Rough figures, taken from calculations and perturbed at random

When the sulfur–sulfur complex (S_C–S_C) in 4H-carborundum (P6_3mc, hexagonal) is calculated with approximate hybrid DFT (HSE06) (remark: S_C–S_C(+4) may not be converged), the transition level ε(+4/+3) measured from the VBM is 2.11 eV.
When a vacancy of Hf next to interstitial H in HfSiO4 (I41/amd) is calculated with approximate hybrid DFT (HSE06) (remark: v_Hf–H_i(-5) may not be converged), the transition level ε(−3/−5) measured from the VBM is 6.51 eV.
When the nitrogen–scandium complex (N_O–Sc_Hf) in ferroelectric orthorhombic hafnium(IV) oxide is calculated with approximate hybrid DFT (HSE06), the transition level ε(+2/+1) measured from the VBM is 2.11 eV.
When N on O's site next to Zn on Ga's site in beta-Ga2O3 (C2/m) is calculated with approximate hybrid DFT (HSE06), the pairing energy (positive means attraction) for (N_O-Zn_Ga) (q = -2) from N_O (q = -1) + Zn_Ga (q = -1) is -0.54 eV.
We ran approximate hybrid DFT (HSE06) on the hydrogen–hydrogen complex (H_i–H_i) in cubic yttrium sesquioxide (Ia-3, cubic) and found that its pairing energy (positive means attraction) for (H_i-H_i) (q = +2) from H_i (q = +1) + H_i (q = +1) is -0.35 eV.
When manganese diffusing interstitially in zincblende boron monoarsenide (charge state 0, unpaired electrons: 3) is calculated with approximate DFT (r2SCAN), the 3D migration barrier is 2.1 eV.
We ran approximate hybrid DFT (HSE06) on the gallium–indium complex (Ga_As–In_Ga) in gallium monoarsenide and found that its pairing energy (positive means attraction) for (Ga_As-In_Ga) (q = 0) from Ga_As (q = 0) + In_Ga (q = 0) is 0.4 eV.
When Zn on Sn's site next to interstitial H in rutile SnO2 (P42/mnm) is calculated with approximate hybrid DFT (HSE06), the pairing energy (positive means attraction) for (Zn_Sn-H_i) (q = 0) from Zn_Sn (q = -1) + H_i (q = +1) is 1.07 eV.
When the oxygen–fluorine complex (O_N–F_i) in gallium mononitride is calculated with approximate hybrid DFT (HSE06) (remark: O_N–F_i(+2) can rearrange into a lower defect), the transition level ε(+2/0) measured from the VBM is 0.51 eV.
We ran approximate hybrid DFT (HSE06) on gallium diffusing interstitially in rutile germanium(IV) oxide (charge state +3) and found that its migration energy (Em) parallel to [0 0 1] is 0.18 eV.
We ran approximate hybrid DFT (HSE06) on the tungsten–hydrogen complex (W_In–H_i) in c-diindium trioxide (remark: at or just beyond a band edge in HSE06) and found that its transition level ε(+3/+1) measured from the VBM is 2.99 eV.
When Mg on Al's site next to Si on Al's site in alpha-Al2O3 (R-3c) is calculated with approximate hybrid DFT (HSE06), the pairing energy (positive means attraction) for (Mg_Al-Si_Al) (q = +1) from Mg_Al (q = 0) + Si_Al (q = +1) is 0.32 eV.
When La migration by the vacancy mechanism in ZrO2 (P42/nmc) (tetragonal, on Zr's site, paired with a vacancy of Zr, charge -5) is calculated with approximate DFT (r2SCAN) (remark: r2SCAN's barrier changed by -3.96 eV from the smaller supercell to the larger, so it may not be converged in the cell's size; With this defect the whole of the smaller supercell can distort from the tetragonal structure, and fall in r2SCAN by 1.0 eV; The lowest form's or the saddle's largest moves, in the smaller cell and then in HSE06, add up to over 0.8 Å, so HSE06's value is less sure), the 3D migration barrier is 3.16 eV.
We ran approximate hybrid DFT (HSE06) on platinum diffusing interstitially in α-quartz silicon(IV) oxide (charge state +2) and found that its migration energy (Em) parallel to [0 0 1] is 0.71 eV.